Values estimated by a neural network for materials that may not exist (not first-principles results)

ML ZrS2/Sn(101)
functional: ML-r2SCAN+rVV10 with HSE06 band edges
remark: this method failed a lab check
electron barrier: 0.3 eV